# Machine-learning estimates for known or invented materials

With ML-HSE06+SOC, we obtain for the interface of Si1−xGex (x = 0.21875) with Si0.8125Ge0.125Sn0.0625, coherently strained to (110)-oriented AlP (remark: this method failed a lab check) an electron barrier from the first layer into the second of -0.20 eV.
Calculations on β-Ga2O3(001) covered by ErSb with ML-DFT-r2SCAN yield an interface energy of -2.61 J/m².
Calculations on N6 W1 Zr3 (space group P1) with ML-DFT-r2SCAN yield a formation energy of -1.41 eV/atom.
Calculations on a neutral C vacancy defect (VC) in B2 C2 Cu1 (space group Cmce) (C-rich conditions) with ML-DFT-r2SCAN yield a formation energy of 2.35 eV.
Calculations on a neutral O vacancy defect (VO) in Lu2 Mg1 N2 O4 W1 (space group P21) (O-rich conditions) with ML-DFT-r2SCAN yield a formation energy of 6.00 eV.
Calculations on a (110) slab of Ba1 S12 Sr3 Zn8 (space group Cmc21) with ML-r2SCAN+rVV10 yield an ionization potential of 5.53 eV.
Calculations on Mn3 O8 P2 (space group P-1) with ML-DFT-HSE06 yield a predicted band gap of 4.74 eV.
With ML-DFT-r2SCAN, we obtain for a dilute Sc solute in Rh a heat of solution from its element of -2.36 eV.
With an ML model of a dielectric-dependent hybrid+SOC, we obtain for the interface of AgNbO3 with CaZrO3, coherently strained to (001)-oriented La0.5Y0.5Al0.25Lu0.75O3 (remark: this method failed a lab check) an electron barrier from the first layer into the second of 2.76 eV.
Calculations on Ga1 Pd4 Si3 Sr2 (space group P-4m2) with ML-DFT-r2SCAN yield a formation energy of -0.75 eV/atom.
Calculations on H6 N4 O1 Sn2 (space group P21/c) with ML-r2SCAN+rVV10 (remark: without LO-TO splitting) yield a highest zone-center phonon of 3751 cm-1.
Calculations on MgIn on AlGaAs2(110) with ML-DFT-r2SCAN yield an interface energy of 0.28 J/m².